Surrogate-model predictions

LaPb<sub>3</sub>(111) (Pm-3m) with an YSi<sub>2</sub>(11-20) (P6/mmm) overlayer
functional: ML-r2SCAN+rVV10
work of separation: 1.2 J m⁻²

Fm-3m Ni(111) on I-42d CuAlSe2(101)
functional: ML-r2SCAN+rVV10
remark: this method failed a lab check: work of separation
work of separation: 1.7 J m⁻²

Gd<sub>2</sub>BiO<sub>2</sub>(103) (I4/mmm) with an YMg(110) (Pm-3m) overlayer
functional: ML-r2SCAN+rVV10
work of separation: 2 J m⁻²

KDyS<sub>2</sub>(10-14) (R-3m) with a ThSe<sub>2</sub>(101) (Pnma) overlayer
functional: ML-r2SCAN+rVV10
work of separation: 0.4 J m⁻²